Predictions of a model fitted to DFT for possibly hypothetical materials:

ML-r²SCAN gives Sn₃Pb₅TiTl₂Cs₁₀S₄ (P1) an electronic dielectric permittivity ε_el (r2SCAN meta-GGA) of 6.36.
ML-r²SCAN predicts that VAg₂CsSe₄ (Ama2) has an electronic dielectric permittivity ε_el (r2SCAN meta-GGA) of 5.74.
ML-HSE06 predicts that FeSr₄SbO₈ (Cmmm) has an ε_inf of 3.77.
ML-r2SCAN and r2SCAN+rVV10 predicts that SiGe6Sb2Pb2Se15 (P21/c) has an ε_inf of 9.6.
ML-r2SCAN+U and HSE06 predicts that MgGa2ZrO6 (C2/c) has an ε_inf of 3.49.
ML-HSE06 predicts that MgNa₂SiSe₄ (I4̄) has an ε_inf of 4.21.
ML-HSE06 predicts that CoGaO₃ (C2/m) has an ε_inf of 4.60.
ML-HSE06, on the structure from r2SCAN+U gives CoBa₂Ge₂O₇ (P4̄2₁m) an ε_inf of 3.04.